crystal  functional  remark  result
amorphous SiO<sub>2</sub>/HfO<sub>2</sub> with a mixed-oxide dipole layer (75% Al, 25% U)  ML-DFT-r2SCAN  a learned potential made the glass; this method failed a lab check; the HfO2 is largely crystalline  threshold-voltage change (ΔV<sub>TH</sub>) 0.090 V
a-Sn-Zn-Zr-Ga-O (cation ratio Sn:Zn:Zr:Ga = 35:33:26:6)  ML-r2SCAN+rVV10  a learned potential made the glass  Young's modulus E 120 GPa